{"formula": "a-Te0.48Ge0.27Se0.16Si0.09", "xc": "ML-r2SCAN+D3", "remark": "a learned potential made the glass", "estimated band gap Eg excluding band-tail states [eV]": 1.1}
{"formula": "a-Al0.88Ta0.12O1.62", "xc": "ML-r2SCAN", "remark": "a learned potential made the glass", "estimated band gap including tail states [eV]": 4.0}
{"formula": "amorphous As79Mg21 oxynitride with 37% N", "xc": "ML-HSE06", "remark": "a learned potential made the glass", "estimated band gap including tail states [eV]": 3.3}
{"formula": "a-Al0.46La0.29Si0.25O1.63", "xc": "ML-HSE06", "remark": "a learned potential made the glass", "estimated band gap including tail states [eV]": 5.5}
{"formula": "amorphous Ge28As29Se43", "xc": "ML-HSE06", "remark": "a learned potential made the glass", "estimated band gap Eg excluding band-tail states [eV]": 1.9}
{"formula": "a-S0.69Sb0.2Ge0.11", "xc": "ML-HSE06", "remark": "a learned potential made the glass", "estimated band gap Eg excluding band-tail states [eV]": 2.5}
{"formula": "a-Se0.51Ge0.24Si0.18Ga0.07", "xc": "ML-r2SCAN+D3", "remark": "a learned potential made the glass", "estimated band gap Eg excluding band-tail states [eV]": 1.6}
{"formula": "a-Si0.67Y0.17Al0.16O1.83", "xc": "ML-r2SCAN", "remark": "a learned potential made the glass", "estimated band gap including tail states [eV]": 4.7}
{"formula": "amorphous lanthanum silicon aluminum oxynitride (La0.55Si0.3Al0.15O0.877N0.515)", "xc": "ML-HSE06", "remark": "a learned potential made the glass", "estimated band gap including tail states [eV]": 3.8}
{"formula": "a-Si0.44Sc0.39Al0.13Ti0.04O1.74", "xc": "ML-r2SCAN", "remark": "a learned potential made the glass", "estimated band gap including tail states [eV]": 3.7}
{"formula": "amorphous Ge36As14Te50", "xc": "ML-HSE06", "remark": "a learned potential made the glass", "estimated band gap Eg excluding band-tail states [eV]": 1.3}
{"formula": "amorphous silicon scandium oxynitride (Si0.61Sc0.39O1.647N0.105)", "xc": "ML-r2SCAN", "remark": "a learned potential made the glass", "estimated band gap including tail states [eV]": 3.8}
{"formula": "amorphous Al42Y40Si18 oxide", "xc": "ML-HSE06", "remark": "a learned potential made the glass", "estimated band gap including tail states [eV]": 5.4}
{"formula": "a-S-Si (25 at.% Si, balance S)", "xc": "ML-r2SCAN+D3", "remark": "a learned potential made the glass", "estimated band gap Eg excluding band-tail states [eV]": 3.0}
{"formula": "a-Si0.9Mg0.1O1.9", "xc": "ML-HSE06", "remark": "a learned potential made the glass", "estimated band gap including tail states [eV]": 5.9}
{"formula": "a-Se0.51Te0.24As0.19Ga0.06", "xc": "ML-HSE06", "remark": "a learned potential made the glass", "estimated band gap Eg excluding band-tail states [eV]": 1.7}
{"formula": "amorphous Al43Sr36Ta13Ti8 oxide", "xc": "ML-r2SCAN", "remark": "a learned potential made the glass", "estimated band gap including tail states [eV]": 3.8}
{"formula": "a-Al0.78Y0.11Ti0.07La0.04O1.53", "xc": "ML-HSE06", "remark": "a learned potential made the glass", "estimated band gap including tail states [eV]": 4.7}
{"formula": "a-S0.42Ge0.3Se0.18Sb0.1", "xc": "ML-r2SCAN+D3", "remark": "a learned potential made the glass", "estimated band gap Eg excluding band-tail states [eV]": 1.9}
{"formula": "a-S0.69Ge0.18As0.13", "xc": "ML-r2SCAN+D3", "remark": "a learned potential made the glass", "estimated band gap Eg excluding band-tail states [eV]": 2.4}
{"formula": "amorphous Si30As20Se28S22", "xc": "ML-HSE06", "remark": "a learned potential made the glass", "estimated band gap Eg excluding band-tail states [eV]": 2.7}
{"formula": "amorphous silicon tantalum yttrium aluminum oxynitride (Si0.42Ta0.39Y0.11Al0.08O1.255N0.564)", "xc": "ML-r2SCAN", "remark": "a learned potential made the glass", "estimated band gap including tail states [eV]": 2.7}
{"formula": "a-Te0.44As0.36Se0.2", "xc": "ML-r2SCAN+D3", "remark": "a learned potential made the glass", "estimated band gap Eg excluding band-tail states [eV]": 1.1}
{"formula": "amorphous Al58Mg42 oxide", "xc": "ML-r2SCAN", "remark": "a learned potential made the glass", "estimated band gap including tail states [eV]": 3.7}
{"formula": "amorphous silicon yttrium lanthanum oxynitride (Si0.85Y0.11La0.04O1.216N0.473)", "xc": "ML-r2SCAN", "remark": "a learned potential made the glass", "estimated band gap including tail states [eV]": 3.6}
{"formula": "a-Se0.67As0.2S0.13", "xc": "ML-r2SCAN+D3", "remark": "a learned potential made the glass", "estimated band gap Eg excluding band-tail states [eV]": 1.7}
{"formula": "a-Ga0.55As0.4Te0.05", "xc": "ML-r2SCAN+D3", "remark": "a learned potential made the glass", "estimated band gap Eg excluding band-tail states [eV]": 1.6}
{"formula": "amorphous silicon aluminum oxynitride (Si0.7Al0.3O1.511N0.226)", "xc": "ML-HSE06", "remark": "a learned potential made the glass", "estimated band gap including tail states [eV]": 5.1}
{"formula": "amorphous Si46Sr34Sc20 oxide", "xc": "ML-HSE06", "remark": "a learned potential made the glass", "estimated band gap including tail states [eV]": 5.5}
{"formula": "amorphous Ta57Si33Ti10 oxynitride with 10% N", "xc": "ML-HSE06", "remark": "a learned potential made the glass", "estimated band gap including tail states [eV]": 3.9}
{"formula": "a-Al0.6Sc0.24Si0.16O1.58", "xc": "ML-r2SCAN", "remark": "a learned potential made the glass", "estimated band gap including tail states [eV]": 4.3}
{"formula": "a-Se0.5O0.25Sb0.19Si0.06", "xc": "ML-r2SCAN+D3", "remark": "a learned potential made the glass", "estimated band gap Eg excluding band-tail states [eV]": 1.5}